Machine-learning estimates, not calculations

compound, functional, ideal work of separation (W_sep) [J/m²]
Mo (100)/YGe (001), ML-r2SCAN+rVV10, 3.3